Estimates for ideal, clean interfaces

| crystal | functional | remark | ideal work of separation [J/m2] |
|---|---|---|---|
| MgAl<sub>2</sub>Se<sub>4</sub>(0001)/YOF(01-12) stack | ML-estimated r2SCAN+rVV10 | - | 0.4 |
| P4/mbm V3B2(201) on Pnma SrSnO3(001) | ML-estimated r2SCAN+rVV10 | this method failed a lab check: work of separation | 3.6 |
| PtSn(10-10)/Sr<sub>3</sub>Sn<sub>2</sub>O<sub>7</sub>(100) stack | ML-estimated r2SCAN+rVV10 | this method failed a lab check: work of separation | 1.2 |
| TaSb<sub>2</sub>(10-1)/InSbS<sub>3</sub>(001) stack | ML-estimated r2SCAN+rVV10 | this method failed a lab check: work of separation | 0.6 |
| Cd(0001) on Mo2B(101) (CuAl2 structure) | ML-estimated r2SCAN+rVV10 | this method has passed no lab check, and failed one on pairs that react | 2.4 |
| Y<sub>3</sub>Ge<sub>4</sub>(001)/PtSb(10-11) stack | ML-estimated r2SCAN+rVV10 | - | 2.5 |
| NdGa<sub>2</sub>(10-11)/Co<sub>2</sub>AlSi<sub>2</sub>(0001) stack | ML-estimated r2SCAN+rVV10 | - | 2.5 |
| YAg(100)/Na(100) stack | ML-estimated r2SCAN+rVV10 | - | 1.1 |
| LaH<sub>2</sub>(111)/NiSi<sub>2</sub>(111) stack | ML-estimated r2SCAN+rVV10 | - | 2.6 |
| Pm-3m HfRu(110) on Pnma Mg2SiO4(010) | ML-estimated r2SCAN+rVV10 | this method failed a lab check: work of separation | 2 |
| Al(111) bonded to FeSi-type CoSi(110) | ML-estimated r2SCAN+rVV10 | this method has passed no lab check, and failed one on pairs that react | 2.3 |
| HfC(100)/SrTiO<sub>3</sub>(110) stack | ML-estimated r2SCAN+rVV10 | this method failed a lab check: work of separation | 1.6 |
| ThSe(100)/V<sub>3</sub>B<sub>4</sub>(112) stack | ML-estimated r2SCAN+rVV10 | - | 2.4 |
| HfSe<sub>2</sub>(0001)/MgI<sub>2</sub>(0001) stack | ML-estimated r2SCAN+rVV10 | - | 0.2 |
| P63/mmc Nb2AlC(10-10) on Pnma PbBr2(100) | ML-estimated r2SCAN+rVV10 | this method failed a lab check: work of separation | 0.9 |
| TiRu(111)/AlSb(110) stack | ML-estimated r2SCAN+rVV10 | this method failed a lab check: work of separation | 3.3 |
| ScB<sub>12</sub>(111)/rhombohedral Ga<sub>2</sub>O<sub>3</sub>(10-11) stack | ML-estimated r2SCAN+rVV10 | this method failed a lab check: work of separation | 3.2 |
| Ga(010) bonded to rock salt-type BaO(001) | ML-estimated r2SCAN+rVV10 | this method failed a lab check: a work of adhesion's change between two substrates | 1 |
| AuSn<sub>4</sub>(001)/PtGe<sub>2</sub>(010) stack | ML-estimated r2SCAN+rVV10 | - | 1.5 |
| ZrRh<sub>3</sub>(100)/NbGa<sub>3</sub>(001) stack | ML-estimated r2SCAN+rVV10 | - | 5.3 |
| Fm-3m ScSe(100) on R-3c LaCuO3(01-12) | ML-estimated r2SCAN+rVV10 | - | 5.9 |
| Pm-3m ScRh3(111) on C2/m Pt3Si(11-1) | ML-estimated r2SCAN+rVV10 | - | 4.4 |
| Ru(0001) bonded to scheelite-type CaWO<sub>4</sub>(112) | ML-estimated r2SCAN+rVV10 | this method failed a lab check: a work of adhesion's change between two substrates | 0.9 |
| LaTe(100)/ScPtSb(110) stack | ML-estimated r2SCAN+rVV10 | this method failed a lab check: work of separation | 1.3 |